Surrogate-model predictions

compound, theory, remark, work of separation W_sep [J/m²]
orthorhombic KCuO2(010) deposited on cubic RbAu(110), surrogate r2SCAN+rVV10, -, 0.41
Mg(0001)/MgWO4(−111), surrogate r2SCAN+rVV10, this method failed a lab check: a work of adhesion's change between two substrates, 1.06
hexagonal Nb3S4(10-10) deposited on cubic Co2MnGa(110), surrogate r2SCAN+rVV10, -, 1.96
bcc Li(110) deposited on cubic ScF3(110), surrogate r2SCAN+rVV10, this method failed a lab check: work of separation, 0.97
orthorhombic YSi(001) deposited on tetragonal BaWO4(101), surrogate r2SCAN+rVV10, this method failed a lab check: work of separation, 0.98
monoclinic Nb2Se3(10-1) deposited on fcc Co(110), surrogate r2SCAN+rVV10, -, 1.75
cubic LaRu2(110) deposited on cubic HoTl(110), surrogate r2SCAN+rVV10, -, 3.1
bcc Cs(100) deposited on δ-NbN(100), surrogate r2SCAN+rVV10, -, 0.56
hexagonal Zr(10-10) deposited on orthorhombic AlInN2(110) [wurtzite (10-10)], surrogate r2SCAN+rVV10, this method failed a lab check: work of separation, 3.8
hexagonal TaS2(0001) deposited on orthorhombic Ca3VN3(010), surrogate r2SCAN+rVV10, this method failed a lab check: work of separation, 1.51
R-3m PdCoO2(0001) on Fm-3m Rb2O(100), surrogate r2SCAN+rVV10, this method failed a lab check: work of separation, 1.54
WC-type MoP(10-10) deposited on cubic Ta3Al2C(100), surrogate r2SCAN+rVV10, -, 3.52